ML-r²SCAN+SOC gives P$_{4}$Se$_{3}$S$_{2}$O$_{3}$ (P2, no. 3) a r²SCAN energy gap with spin-orbit interaction of 2.26 eV.